Estimated by a model fitted to DFT

formula; space group; system; theory; remark; result
ordered Hf0.5Zr0.5O2; Pc; Si_{Zr}–C_{O} complex, ordered arrangement of the alloy atoms; estimated HSE06; shallow levels aren't counted; charge-state transition level (4+/6+) referenced to the VBM 2.23 eV
diamond-cubic Ge; Fd-3m; P on Ge's site next to interstitial C; surrogate HSE06; shallow levels aren't counted; charge-state transition level (0/+) referenced to the VBM 0.35 eV
c-BN; -; Li_{i}–Al_{B} complex; surrogate HSE06; shallow levels aren't counted; charge-state transition level (−/+) referenced to the VBM 5.2 eV
alpha-SnO; P4/nmm; Cl on O's site next to interstitial Fe; estimated HSE06; shallow levels aren't counted; charge-state transition level (+/2+) referenced to the VBM 0.3 eV
c-Si; -; Mn_{i}–Te_{Si} complex; ML-estimated HSE06; shallow levels aren't counted; charge-state transition level (0/+) referenced to the VBM 1.13 eV
hafnon (HfSiO4); -; Sr_{Hf}–C_{Hf} complex; estimated HSE06; shallow levels aren't counted; charge-state transition level (−/0) referenced to the VBM 1.46 eV
cubic GaAs; -; Li_{i}–Be_{i} complex; estimated HSE06; shallow levels aren't counted; charge-state transition level (+/3+) referenced to the VBM 0.58 eV
bixbyite In2O3; Ia-3; Ca on In's site next to interstitial Na; ML-estimated HSE06; shallow levels aren't counted; charge-state transition level (0/+) referenced to the VBM 0.32 eV
baddeleyite (ZrO2); -; O_{i}–Ca_{Zr} complex; ML-estimated HSE06; shallow levels aren't counted; charge-state transition level (0/+) referenced to the VBM 0.84 eV
c-BAs; -; F_{As}–As_{B} complex; ML-HSE06; shallow levels aren't counted; charge-state transition level (0/+) referenced to the VBM 0.54 eV
C; Fd-3m; Cl on C's site next to interstitial Cl; surrogate HSE06; shallow levels aren't counted; charge-state transition level (0/+) referenced to the VBM 2.97 eV
monoclinic Ga2O3; -; Na_{i}–S_{O} complex; ML-estimated HSE06; shallow levels aren't counted; charge-state transition level (3+/5+) referenced to the VBM 0.88 eV